Task: estimate the ML-r2SCAN+rVV10 result for F12 Pb1 Ta2 (space group P-1) (evaluated at temperature T = 300 K).
Answer: lattice thermal conductivity without isotope scattering 0.72 W/m·K

Task: estimate the ML-r2SCAN+rVV10 result for the (11-20) surface of CdP2 (space group P-3m1).
Answer: work function 4.45 eV

Q: What does ML-r2SCAN give for Ba6Si2Rh6Au (space group I4/mcm)?
A: The Drude plasma frequency calculated with r2SCAN is 2.14 eV.

Q: What does ML-r2SCAN give for Al6 Au1 Mn4 Pd1 Ti6 (space group P-3m1)?
A: The ΔHf is -0.42 eV/atom.

Q: What does ML-HSE06 give for the (-112) surface of Ac2 S7 Si2 (space group P-1) (from the bulk band edges)?
A: The VBM depth below vacuum is 6.68 eV.

Q: What does ML-r2SCAN+rVV10 give for Co (0001) on ZrSiO4 (100) (remark: this method failed a lab check)?
A: The work of separation W_sep is 1.03 J m-2.

Task: estimate the ML-r2SCAN with hybrid band edges result for a-Sm0.8Ge0.2O1.6 deposited on 4H-SiC (remark: a learned potential made the glass; this method failed a lab check; 4f levels left out).
Answer: conduction-edge offset (insulator relative to the semiconductor) 0.07 eV

Q: What does ML-r2SCAN give for the (211) surface of Nd4 O4 S3 (space group Amm2) (remark: 4f levels left out)?
A: The VBM depth below vacuum is 4.79 eV.

Task: estimate the ML-r2SCAN+rVV10 result for the SrThI6 homobilayer (remark: this method failed a lab check).
Answer: ideal work of separation 0.266 J m-2

Q: What does ML-r2SCAN give for C10 Hf6 Pt1 Sc9 (space group C2/m)?
A: The shear modulus of elasticity is 84 GPa.

Q: What does ML-r2SCAN give for Ce3Al5 (space group Cmcm)?
A: The shear modulus of elasticity is 35.8 GPa.

Task: estimate the ML-r2SCAN and r2SCAN+rVV10 result for MnICl (space group P21/c).
Answer: static εr 7.9

Q: What does ML-r2SCAN+rVV10 with HSE06 band edges give for the Hf (10-10)/1L-ZrS2 contact (remark: this method failed a lab check)?
A: The barrier height ΦBn is 0.64 eV.

Q: What does ML-r2SCAN give for Ni1 P2 Sc2 (space group P63/mmc)?
A: The shear modulus of elasticity is 69 GPa.

Task: estimate the ML-HSE06 result for amorphous Sb27Ga7Se53Te13 (remark: a learned potential made the glass).
Answer: predicted E_gap (excl. tail states) 1.57 eV

Q: What does ML-r2SCAN+rVV10 give for W (111) [Im-3m] covered by cubic Mg2Si (111) (remark: this method failed a lab check)?
A: The work of separation W_sep is 3.00 J m-2.